ML estimates for possibly hypothetical materials (not simulated directly):

With ML-r²SCAN, we obtain for the In–Ge antisite pair in Sr3In3Ge2NbO14 (P321) (charge: 0) an antisite pair formation energy (nearby sites) of 1.7 eV.
Calculations on the P–Sb antisite pair in Ga8SbP7 (Pnma) (charge: 0) with ML-r²SCAN yield an antisite pair formation energy (nearby sites) of -0.3 eV.
Calculations on the Sr–Sn antisite pair in SrSn5O11 (Pnma) (charge: 0) with ML-r²SCAN yield an antisite pair formation energy (nearby sites) of 3.7 eV.
Calculations on the Os–Ce antisite pair in Ce3Fe7Sb36Os12Pd3 (Im-3) (charge: 0) with ML-r²SCAN yield an antisite pair formation energy (nearby sites) of 4.3 eV.
With ML-r²SCAN, we obtain for the C–Zr antisite pair in Zr5CTe3 (C2/m) (charge: 0) an antisite pair formation energy (nearby sites) of 6.9 eV.
With ML-r²SCAN, we obtain for the Ag–K antisite pair in KAgNpS3 (Cmcm) (charge: 0) an antisite pair formation energy (nearby sites) of 1.9 eV.
With ML-r²SCAN, we obtain for the Nb–Ta antisite pair in Ta4NbC4 (I4/m) (charge: 0) an antisite pair formation energy (nearby sites) of 0.1 eV.
Calculations on the Hf–Ni antisite pair in Hf3Ni3Bi4 (I-43d) (charge: 0) with ML-r²SCAN yield an antisite pair formation energy (nearby sites) of 4.6 eV.
Calculations on the In–Pd antisite pair in SrPdIn (Pnma) (charge: 0) with ML-r²SCAN yield an antisite pair formation energy (nearby sites) of 1.0 eV.
With ML-r²SCAN, we obtain for Bi and Ta on each other's sites in BiTa7O19 (P-6c2) (charge: 0) an antisite pair formation energy (nearby sites) of 2.2 eV.
Calculations on Ba and Zr on each other's sites in BaZrO3 (Pnma) (charge: 0) with ML-r²SCAN yield an antisite pair formation energy (nearby sites) of 5.7 eV.
Calculations on the Zr–C antisite pair in SrZr3CS5 (P21/c) (charge: 0) with ML-r²SCAN yield an antisite pair formation energy (nearby sites) of 4.8 eV.
Calculations on the Mn–Hf antisite pair in HfMnGe (P-62m) (charge: 0) with ML-r²SCAN yield an antisite pair formation energy (nearby sites) of 1.8 eV.
Calculations on the Pt–O antisite pair in PtO2 (R-3m) (charge: 0) with ML-r2SCAN+rVV10 yield an antisite pair formation energy (nearby sites) of 6.8 eV.
Calculations on the Zn–Fe antisite pair in Fe8Zn2Si (C2/m) (charge: 0) with ML-r²SCAN yield an antisite pair formation energy (nearby sites) of -0.1 eV.
With ML-r2SCAN+rVV10, we obtain for the In–Y antisite pair in Y3InN (Pm-3m) (charge: 0) an antisite pair formation energy (nearby sites) of 5.8 eV.
With ML-r²SCAN, we obtain for the Al–Zr antisite pair in Zr2Al4C5 (R-3m) (charge: 0) an antisite pair formation energy (nearby sites) of 3.1 eV.
With ML-r2SCAN+rVV10, we obtain for the Ca–Se antisite pair in CaCuScSeS2 (Cmcm) (charge: 0) an antisite pair formation energy (nearby sites) of 6.5 eV.
Calculations on the Al–In antisite pair in InAlP2 (I-42d) (charge: 0) with ML-r²SCAN yield an antisite pair formation energy (nearby sites) of 0.2 eV.
With ML-r²SCAN, we obtain for the Mo–Cr antisite pair in Cr3Mo (Fm-3m) (charge: 0) an antisite pair formation energy (nearby sites) of 0.2 eV.
With ML-r²SCAN, we obtain for Ba and P on each other's sites in Ba8PN2 (C2/m) (charge: 0) an antisite pair formation energy (nearby sites) of 2.7 eV.
With ML-r²SCAN, we obtain for the Ta–Zn antisite pair in Ta2Ru3Zn (P4/mmm) (charge: 0) an antisite pair formation energy (nearby sites) of -0.1 eV.
With ML-r²SCAN, we obtain for the Ir–La antisite pair in LaIr4Sb12 (Im-3) (charge: 0) an antisite pair formation energy (nearby sites) of 5.0 eV.
With ML-r²SCAN, we obtain for the Hf–Sc antisite pair in Sc2Mg2Hf3 (Cmmm) (charge: 0) an antisite pair formation energy (nearby sites) of 0.1 eV.
Calculations on Y and Co on each other's sites in YCo2Ga3 (Cmcm) (charge: 0) with ML-r²SCAN yield an antisite pair formation energy (nearby sites) of 2.9 eV.
With ML-r²SCAN, we obtain for the Bi–Ti antisite pair in Bi2Ti3O9 (P63/m) (charge: 0) an antisite pair formation energy (nearby sites) of 2.1 eV.
Calculations on Ta and Mo on each other's sites in MoTaC2 (P4/mmm) (charge: 0) with ML-r²SCAN yield an antisite pair formation energy (nearby sites) of -0.1 eV.
With ML-r²SCAN, we obtain for Zr and W on each other's sites in Zr3W (Fm-3m) (charge: 0) an antisite pair formation energy (nearby sites) of -0.1 eV.
Calculations on the H–Na antisite pair in C5H5N6NaO (P21/c) (charge: 0) with ML-r²SCAN yield an antisite pair formation energy (nearby sites) of 1.5 eV.
With ML-r²SCAN, we obtain for P and Mo on each other's sites in MoP2O6 (C2/c) (charge: 0) an antisite pair formation energy (nearby sites) of 4.0 eV.
With ML-r2SCAN+rVV10, we obtain for the La–Sb antisite pair in LaSb2 (Cmce) (charge: 0) an antisite pair formation energy (nearby sites) of 2.4 eV.
Calculations on the Sn–Li antisite pair in LiNiSn (F-43m) (charge: 0) with ML-r²SCAN yield an antisite pair formation energy (nearby sites) of 1.4 eV.